Q: What does ML-r2SCAN with hybrid band edges give for a 4H-SiC channel with an amorphous Tm$_{0.8}$Al$_{0.2}$O$_{1.5}$ dielectric (remark: a learned potential made the glass; this method failed a lab check; 4f levels left out)?
A: The ΔE$_{c}$ (Tm$_{0.8}$Al$_{0.2}$O$_{1.5}$ relative to 4H-SiC) is 0.3 eV.

Task: estimate the ML-r2SCAN with hybrid band edges result for amorphous Ga0.6Ge0.4O1.7 on GaN (remark: a learned potential made the glass; this method failed a lab check).
Answer: ΔE$_{c}$ (Ga$_{0.6}$Ge$_{0.4}$O$_{1.7}$ relative to GaN) 0.7 eV

Q: What does ML-r2SCAN with hybrid band edges give for a 4H-SiC channel with an amorphous Lu$_{0.7}$Ti$_{0.3}$O$_{1.65}$ dielectric (remark: a learned potential made the glass; this method failed a lab check)?
A: The ΔE$_{c}$ (Lu$_{0.7}$Ti$_{0.3}$O$_{1.65}$ relative to 4H-SiC) is 0.1 eV.

Task: estimate the ML-r2SCAN with hybrid band edges result for a 4H-SiC channel with an amorphous Ti$_{2}$Nb$_{2}$O$_{9}$ dielectric (remark: a learned potential made the glass; this method failed a lab check).
Answer: ΔE$_{c}$ (Ti$_{2}$Nb$_{2}$O$_{9}$ relative to 4H-SiC) -0.3 eV

Q: What does ML-r2SCAN with hybrid band edges give for amorphous ZrSnO3 on Ge (remark: a learned potential made the glass; this method failed a lab check)?
A: The ΔE$_{c}$ (ZrSnO$_{3}$ relative to Ge) is 1.0 eV.

Q: What does ML-r2SCAN with hybrid band edges give for a GaN channel with an amorphous Lu$_{0.9}$Be$_{0.1}$O$_{1.45}$ dielectric (remark: a learned potential made the glass; this method failed a lab check)?
A: The ΔE$_{c}$ (Lu$_{0.9}$Be$_{0.1}$O$_{1.45}$ relative to GaN) is 1.4 eV.

Q: What does ML-r2SCAN with hybrid band edges give for amorphous Si0.6Mg0.4O1.6 on Ga2AsP (remark: a learned potential made the glass; this method failed a lab check)?
A: The ΔE$_{c}$ (Si$_{0.6}$Mg$_{0.4}$O$_{1.6}$ relative to Ga$_{2}$AsP) is 2.7 eV.

Q: What does ML-r2SCAN with hybrid band edges give for a GaN channel with an amorphous Si$_{0.7}$Sc$_{0.3}$N$_{1.23}$ dielectric (remark: a learned potential made the glass; this method failed a lab check)?
A: The ΔE$_{c}$ (Si$_{0.7}$Sc$_{0.3}$N$_{1.23}$ relative to GaN) is 1.4 eV.

Q: What does ML-r2SCAN with hybrid band edges give for a 4H-SiC channel with an amorphous Zr$_{0.7}$Sm$_{0.3}$O$_{1.85}$ dielectric (remark: a learned potential made the glass; this method failed a lab check; 4f levels left out)?
A: The ΔE$_{c}$ (Zr$_{0.7}$Sm$_{0.3}$O$_{1.85}$ relative to 4H-SiC) is 0.2 eV.

Q: What does ML-r2SCAN with hybrid band edges give for amorphous Sc0.8Nb0.2O1.7 on GaN (remark: a learned potential made the glass; this method failed a lab check)?
A: The ΔE$_{c}$ (Sc$_{0.8}$Nb$_{0.2}$O$_{1.7}$ relative to GaN) is 1.4 eV.

Q: What does ML-r2SCAN with hybrid band edges give for a Ge channel with an amorphous Al$_{0.7}$Zr$_{0.3}$ON$_{0.43}$ dielectric (remark: a learned potential made the glass; this method failed a lab check)?
A: The ΔE$_{c}$ (Al$_{0.7}$Zr$_{0.3}$O$_{1}$N$_{0.43}$ relative to Ge) is 2.0 eV.

Task: estimate the ML-r2SCAN with hybrid band edges result for a Si channel with an amorphous Tb$_{0.6}$Zn$_{0.4}$O$_{0.79}$N$_{0.34}$ dielectric (remark: a learned potential made the glass; this method failed a lab check; 4f levels left out).
Answer: ΔE$_{c}$ (Tb$_{0.6}$Zn$_{0.4}$O$_{0.79}$N$_{0.34}$ relative to Si) 0.6 eV

Task: estimate the ML-r2SCAN with hybrid band edges result for a GaN channel with an amorphous Mg$_{0.6}$Hf$_{0.4}$O$_{1.4}$ dielectric (remark: a learned potential made the glass; this method failed a lab check).
Answer: ΔE$_{c}$ (Mg$_{0.6}$Hf$_{0.4}$O$_{1.4}$ relative to GaN) 1.6 eV

Q: What does ML-r2SCAN with hybrid band edges give for a ML MoTe$_{2}$ channel with an amorphous Ta$_{2}$Ti$_{2}$O$_{9}$ dielectric (remark: a learned potential made the glass; this method failed a lab check)?
A: The ΔE$_{c}$ (Ta$_{2}$Ti$_{2}$O$_{9}$ relative to MoTe$_{2}$) is 0.2 eV.

Q: What does ML-r2SCAN with hybrid band edges give for a Ge channel with an amorphous Be$_{0.9}$Ti$_{0.1}$Te$_{1.1}$ dielectric (remark: a learned potential made the glass; this method failed a lab check)?
A: The ΔE$_{c}$ (Be$_{0.9}$Ti$_{0.1}$Te$_{1.1}$ relative to Ge) is 1.9 eV.

Q: What does ML-r2SCAN with hybrid band edges give for a GaN channel with an amorphous Ga$_{0.6}$Sr$_{0.4}$O$_{1.3}$ dielectric (remark: a learned potential made the glass; this method failed a lab check)?
A: The ΔE$_{c}$ (Ga$_{0.6}$Sr$_{0.4}$O$_{1.3}$ relative to GaN) is 1.0 eV.